Formula	Space group	Case	Functional	Remark	Result
Y2O3	C2/m	carbon incorporated on the oxygen sublattice	ML-r2SCAN with HSE06 band edges	further charges may be stable	transition level above valence band (0/-1) 2.87 eV
Lu3Al2B3Te6O6	Ia-3d	-	ML-r²SCAN	-	predicted band gap 1.48 eV
Pd3NaH	Amm2	-	ML-HSE	-	predicted band gap 0.00 eV
Ag3LiS2	R-3m	-	ML-r²SCAN	-	electronic permittivity 6.29
rhombohedral GeSb2Te4(0001) with a B1 CdO(100) overlayer	-	-	ML-r2SCAN+rVV10	this method failed a lab check	work of separation 0.45 J/m²
Ag2BaSiSe4	I-4	-	an ML model of an optimally tuned hybrid with spin-orbit coupling	-	predicted band gap 2.14 eV
amorphous SiO2-La2O3-Sc2O3 (15.6 mol% La2O3 and 9.4 mol% Sc2O3, balance SiO2)	-	-	ML-r²SCAN	a learned potential made the glass	formation energy -3.25 eV/atom
AlRb3S3	P21/m	-	ML-r²SCAN	-	static permittivity 7.6
Ga2MoO10Se2	Pnma	-	ML-r²SCAN	-	hole mass 5.8 m_e
In0.5625Al0.4375As0.6875Sb0.3125–InxAl1−xAs (x = 0.75) heterointerface on GaSb(001)	-	-	ML-HSE06 + SOC	this method failed a lab check	electron barrier from the first layer into the second -0.34 eV
orthorhombic Al2TiO5(011) with a cubic Li2S(110) overlayer	-	-	ML-r2SCAN+rVV10	this method failed a lab check	work of separation 0.78 J/m²
monolayer MoSi2N4 in contact with Pb(111)	-	-	ML-r2SCAN+rVV10 with HSE06 band edges	this method failed a lab check	electron barrier 0.11 eV
AlNb3C	Cmcm	-	ML-r²SCAN	-	energy of formation -0.50 eV/atom
YSrAs3O5	P4/mmm	-	ML-GGA-PBEsol	-	shear modulus 36.9 GPa
Ga2In3Mg3	C2/m	-	ML-r²SCAN	-	energy of formation -0.06 eV/atom
monolayer arsenene in contact with Os(0001)	-	-	ML-r2SCAN+rVV10	-	unrelaxed work of separation 1.97 J/m²
Ga8Ir4Si	Cmce	-	ML-r²SCAN	-	shear modulus 75 GPa
face-centered cubic Pd(111) with a hexagonal Ru(0001) overlayer, coincidence cell 3	-	-	ML-r2SCAN+rVV10	this method failed a lab check	work of separation 4.82 J/m²
Ni4B3 on 4H-SiC(0001)	-	-	ML-r²SCAN	-	interface energy 1.68 J/m²
ZrBi2O5	P-4	-	ML-r2SCAN+rVV10	-	mean electron mass 0.53 m_e
Cu5Sr2F14	C2/c	pair of Sr_Cu and Cu_Sr antisite defects, charge: 0	ML-r²SCAN	-	energy to exchange two nearby atoms 1.78 eV
amorphous P2Hf2O9 on monolayer MoS2	-	-	ML-r2SCAN with hybrid band edges	a learned potential made the glass; this method failed a lab check	electron barrier 2.60 eV
amorphous Sb58S26Ga16	-	-	ML-r2SCAN+D3	a learned potential made the glass	formation energy -0.20 eV/atom
Rh(001) on Mo-ended MoC(0001) (tungsten carbide structure)	-	-	ML-r2SCAN+rVV10	this method failed a lab check	work of separation 5.89 J/m²